Surrogate-model predictions

- c-boron nitride, substitutional magnesium on the boron site adjacent to a missing nitrogen atom: ML-predicted DFT-HSE06 binding energy Eb (energy cost of separating the pair) for Mg_B⁻¹ + v_N⁺¹ ⇌ (Mg_B–v_N)⁰ 3.03 eV
- wurtzite ZnO (P63mc), Sn on Zn's site next to interstitial Li: ML-DFT-HSE06 binding energy Eb (energy cost of separating the pair) for Sn_Zn⁺¹ + Liᵢ⁺¹ + e⁻ ⇌ (Sn_Zn–Liᵢ)⁺¹ 0.06 eV
- 4H-silicon carbide, substitutional fluorine on the carbon site adjacent to an interstitial iron atom: estimated DFT-HSE06 binding energy Eb (energy cost of separating the pair) for F_C⁺¹ + Feᵢ⁺¹ ⇌ (F_C–Feᵢ)⁺² 0.67 eV
- α-Al2O3 (R-3c), Ge on Al's site next to Sc on Al's site: ML-predicted DFT-HSE06 binding energy Eb (energy cost of separating the pair) for Fermi energy at the conduction band edge 0.65 eV
- aluminum nitride, interstitial lithium atom adjacent to an interstitial vanadium atom: ML-predicted DFT-HSE06 binding energy Eb (energy cost of separating the pair) for neutral pair from neutral constituents 1.63 eV
- zinc-blende GaAs (F-43m), As on Ga's site next to Zr on Ga's site: ML-DFT-HSE06 binding energy Eb (energy cost of separating the pair) for As_Ga⁺² + Zr_Ga⁺¹ ⇌ (As_Ga–Zr_Ga)⁺³ -0.53 eV
- cuprite (copper(I) oxide), substitutional iron on the copper site adjacent to substitutional titanium on the copper site: ML-estimated DFT-HSE06 binding energy Eb (energy cost of separating the pair) for Fe_Cu⁺¹ + Ti_Cu⁺¹ ⇌ (Fe_Cu–Ti_Cu)⁺² -0.36 eV
- alpha-stannous oxide (P4/nmm, no. 129), substitutional indium on the tin site adjacent to substitutional silicon on the tin site: ML-estimated DFT-HSE06 binding energy Eb (energy cost of separating the pair) for In_Sn⁻¹ + Si_Sn⁰ + h⁺ ⇌ (In_Sn–Si_Sn)⁰ 0.14 eV
- 2H-MoS2 (P63/mmc), P on S's site next to Zr on Mo's site: estimated DFT-HSE06 binding energy Eb (energy cost of separating the pair) for P_S⁻¹ + Zr_Mo⁻² + 3 h⁺ ⇌ (P_S–Zr_Mo)⁰ 0.17 eV
- zinc-blende GeSi, substitutional arsenic on the silicon site adjacent to an interstitial sodium atom, ordered alloy phase: ML-DFT-HSE06 binding energy Eb (energy cost of separating the pair) for As_Si⁺¹ + Naᵢ⁺¹ ⇌ (As_Si–Naᵢ)⁺² -0.34 eV
- IGZO (P2/m, no. 10), substitutional hafnium on the zinc site adjacent to substitutional sodium on the gallium site, ordered alloy phase: estimated DFT-HSE06 binding energy Eb (energy cost of separating the pair) for Hf_Zn⁺² + Na_Ga⁻¹ ⇌ (Hf_Zn–Na_Ga)⁺¹ 0.95 eV
- CuAu-I ordered InGaAs2 (P-4m2), W on Ga's site next to Y on Ga's site, an ordered alloy: ML-DFT-HSE06 binding energy Eb (energy cost of separating the pair) for W_Ga⁺¹ + Y_Ga⁰ ⇌ (W_Ga–Y_Ga)⁺¹ 0.06 eV
- HZO (Pc, no. 7), substitutional arsenic on the oxygen site adjacent to substitutional titanium on the hafnium site, ordered alloy phase: ML-estimated DFT-HSE06 binding energy Eb (energy cost of separating the pair) for As_O⁻¹ + Ti_Hf⁰ ⇌ (As_O–Ti_Hf)⁻¹ 0.72 eV
- hafnia (Pca2₁, no. 29), substitutional beryllium on the hafnium site adjacent to an interstitial hydrogen atom: ML-estimated DFT-HSE06 binding energy Eb (energy cost of separating the pair) for Be_Hf⁻² + Hᵢ⁺¹ ⇌ (Be_Hf–Hᵢ)⁻¹ 1.44 eV
- beta-gallium(III) oxide (C2/m, no. 12), substitutional molybdenum on the gallium site adjacent to substitutional niobium on the gallium site: ML-estimated DFT-HSE06 binding energy Eb (energy cost of separating the pair) for Mo_Ga⁰ + Nb_Ga⁺¹ ⇌ (Mo_Ga–Nb_Ga)⁺¹ 0.21 eV
- gallium(III) nitride, substitutional oxygen on the nitrogen site adjacent to an interstitial lithium atom: ML-estimated DFT-HSE06 binding energy Eb (energy cost of separating the pair) for Fermi energy at the valence band edge -0.55 eV